# Output of a DFT surrogate for possibly hypothetical materials

amorphous Hf77La17Ti6 oxide / ML-r2SCAN+rVV10 (remark: a learned potential made the glass) / density: 8.56 g/cm³
BiHg2VO6 [P-1], (10-1) surface / an ML model of the study of adsorption in HSE06+D4 (starting from r2SCAN's structures) / adsorption energy of H2O by HSE06+D4: -0.67 eV
Pm-3m TbHg(100) on P63/mmc Nb2GaC(0001) / ML-r2SCAN+rVV10 (remark: this method failed a lab check) / work of separation: 3.39 J/m²
Rh2LaSb2 [P4/nmm] / ML-DFT (r2SCAN) / shear modulus: 35.6 GPa
Ag4Au2Sn [C2/m] / ML-DFT (r2SCAN) / plasma frequency: 6.41 eV
rhombohedral BaSnF6 (11-20)/orthorhombic BaTiO3 (010) interface, fit 2 / ML-r2SCAN+rVV10 with HSE06 band edges / valence offset (film less substrate): -3.94 eV
Ti2Zn2O5 [P2_1/m] / ML-r2SCAN+U / energy of formation: -2.53 eV/atom
cubic CaO (100)/cubic MgTe2 (100) interface / ML-r2SCAN+rVV10 with HSE06 band edges / valence offset (film less substrate): -0.15 eV
(101)-oriented AlNiSe2 surface [P-4m2] / ML-r2SCAN+rVV10 / ionization energy: 5.23 eV
(100)-oriented Zn4AuRh3 surface [Pmmm] / ML-DFT (r2SCAN) / work function: 4.69 eV
tetragonal Ta4N5 (001) on fcc Au (110), fit 2 / ML-r2SCAN+rVV10 (remark: this method failed a lab check) / work of separation: 1.98 J/m²
Li3TaO4 [I-43m] / ML-DFT (r2SCAN) / predicted band gap: 5.12 eV
(010)-oriented Al5Zr2Sb5 surface [Cmcm] / ML-r2SCAN+rVV10 / surface energy: 0.63 J/m2
(112)-oriented Ni4TbAs2 surface [P4_2/mnm] / ML-r2SCAN+rVV10 / surface energy: 1.71 J/m2
Ag2GeSiSe4 [Pmn2_1] / ML-r2SCAN and r2SCAN+rVV10 / electronic permittivity: 8.8
amorphous (Y2O3)0.667(Al2O3)0.185(HfO2)0.148 / ML-DFT (r2SCAN) (remark: a learned potential made the glass) / static dielectric constant: 17.0
Ba9Sn3N2 [P-3m1] / ML-DFT (r2SCAN) / predicted band gap: 0.00 eV
Pd (110)–1L-SnS interface / ML-r2SCAN+rVV10 / unrelaxed work of separation: 3.01 J/m²
TlSbP2S6 [P2_1], vacant S site, optimal growth conditions for forming the defect / ML-r2SCAN+rVV10 with HSE06 band edges (remark: further charges may be stable) / formation energy with Fermi level in mid gap: 0.72 eV
Hg2CdZn2Mg4Sr3S12 [I-42m] / ML-DD-r2SCANH with spin-orbit coupling / predicted band gap: 3.33 eV
(310)-oriented Al4Ag12Mg13Ge16 surface [I-43m] / ML-DFT (PBEsol) / surface energy: 0.72 J/m2
CuPt3Sr2Sb4 [P-4m2] / ML-DFT (r2SCAN) / predicted band gap: 0.00 eV
RhGaCl6 [C2], Ga-on-Cl antisite / ML-hybrid DFT (HSE06) (remark: further charges may be stable) / transition level above valence band (+1/0): 1.52 eV
Au(001) on V2O5(001) (shcherbinaite structure) / ML-r2SCAN+rVV10 with HSE06 band edges / electron barrier: 0.55 eV